Surrogate-model predictions

crystal; symmetry; case; method; remark; result
Hf0.5Zr0.5O2 in hafnia's polar orthorhombic form, with Hf and Zr in alternate (001) planes; -; interstitial F atom paired with the Li_i defect at nearest-neighbour distance; surrogate HSE06; -; binding energy of the neutral pair 4.56 eV
Si2N2O; Cmc21; Be_Si-Fe_Si pair; ML-estimated HSE06; -; binding energy (positive if they attract) (between neutral defects) 0.84 eV
β-Si3N4; -; nearest-neighbour pair of the Zn-on-Si substitution and the Se_N substitutional defect; estimated HSE06; shallow levels aren't counted; 0/-1 ionization level above the VBM 1.01 eV
polar orthorhombic HfO2; -; Cu interstitial, q = -1; ML-r2SCAN; -; migration barrier 1.2 eV
monoclinic ZrO2; P21/c; Cl interstitial beside Ga replacing an O atom; ML-estimated HSE06; -; binding energy (positive if they attract) (Ga_O(+5) + Cl_i(0) → Ga_O–Cl_i(+5)) 0.66 eV
zinc-blende InP; -; substitutional Ag on the In site and I at a site normally held by P on neighbouring sites; ML-estimated HSE06; -; pair binding energy at total charge 0 1.66 eV
α-Ge; -; S at a site normally held by Ge and the Mg_Ge substitutional defect on neighbouring sites; ML-estimated HSE06; -; binding energy (positive if they attract) (between neutral defects) 2.71 eV
4H-SiC; P63mc; Cr at an interstitial site immediately neighbouring F substituting for C; ML-estimated HSE06; -; energy released by the reaction F_C(0) + Cr_i(0) → F_C–Cr_i(0) 2.62 eV
molybdenite (MoS2); P63/mmc; Ca on Mo's site next to Ta on Mo's site; surrogate HSE06; shallow levels aren't counted; transition level for -2/-3 relative to the VBM 1.16 eV
BAs; F-43m; interstitial Mn, q = 0, zinc-blende; ML-predicted HSE06; -; long-range migration barrier 1.78 eV
Al2O3; C2/m; diffusing Ta interstitials with charge +2, θ-phase; ML-predicted r2SCAN; -; long-range migration barrier 1.54 eV
ZnTe; F-43m; migration of interstitial W, zinc-blende, charge 0; estimated r2SCAN; -; kinetic barrier to long-range diffusion 1.1 eV
zinc-blende GaSb; -; Zr on the Ga site paired with a Ga vacancy in charge state -4; estimated r2SCAN; -; kinetic barrier to long-range diffusion 2.01 eV
β-Ga2O3; -; complex of a C atom occupying a Ga site and Ti replacing a Ga atom; ML-HSE06; -; pair binding energy (C_Ga(+1) + Ti_Ga(+1) → C_Ga–Ti_Ga(+2)) 0.07 eV
wurtzite GaN; -; Y at a site normally held by Ga as a nearest neighbour of Sn substituting for Ga; estimated HSE06; -; binding energy for all-neutral constituents -0.03 eV
silicon; -; Sb_Si-Co_i pair; ML-HSE06; -; fixed-charge binding energy for Sb_Si(+1) + Co_i(0) → Sb_Si–Co_i(+1) -0.11 eV